Approximate values: calculated results with some random noise added.

The approximate hybrid DFT (HSE06) number for the segregation energy (from the interior of Si) of substitutional Pb on Ge or Si sites at the Ge/Si(001) interface (1.69×10¹⁴/cm²) is about 0.1 eV.
Question: For Si in place of Al or Ga at the interface of AlN on GaN(0001) (0.71×10¹⁴ per cm²), what is the segregation energy (from the interior of AlN) in approximate DFT (r2SCAN)? Answer: about -0.21 eV.
Note that the approximate DFT (r2SCAN) segregation energy (from the interior of Si) for an interfacial Bi_Ge or Bi_Si defect in the Si0.75Ge0.25/Si(110) heterostructure (0.6×10¹⁴/cm²) (remark: the alloy is an ordered stand-in) is about -0.1 eV.
This section concerns As- or P-site Bi at the In0.5Ga0.5As-on-InP(001) interface (1.43×10¹⁴/cm²), whose segregation energy (from the interior of InP) in approximate hybrid DFT (HSE06) is -0.09 eV.
Here the segregation energy (from the interior of Al0.25Ga0.75As) for the chlorine interstitial at the interface between Al0.25Ga0.75As and the GaAs(001) substrate (1.56×10¹⁴/cm²) is given by approximate hybrid DFT (HSE06) as about 0.0 eV.
In the case of substitutional Sn on the Al, Ga or In site at the In0.5Al0.5P/In0.5Ga0.5P(001) heterointerface (1.55×10¹⁴/cm²), the segregation energy (from the interior of In0.5Ga0.5P) from approximate DFT (r2SCAN) is about 0.0 eV.
Going by approximate hybrid DFT (HSE06), the segregation energy (from the interior of In0.5Ga0.5As) for substitutional Cd on the Al, Ga or In site at the In0.5Al0.5As/In0.5Ga0.5As(001) heterointerface (1.44×10¹⁴/cm²) should be 0.07 eV.
Using approximate hybrid DFT (HSE06), we find that the segregation energy (from the interior of GaN) for antimony substituted for nitrogen at the interface of AlN grown on GaN(0001) (2.85×10¹⁴/cm²) is 0.1 eV.
The approximate DFT (r2SCAN) data give the segregation energy (from the interior of In0.5Al0.5As) for Zn in place of Al or In at the interface of In0.5Al0.5As on InP(001) (0.72×10¹⁴ per cm²) as -0.03 eV.
Note that the approximate hybrid DFT (HSE06) segregation energy (from the interior of Si0.5Ge0.5) for an interfacial In_Ge or In_Si defect in the Si0.5Ge0.5/Si(111) heterostructure (1.95×10¹⁴/cm²) (remark: the alloy is an ordered stand-in) is 0.02 eV.
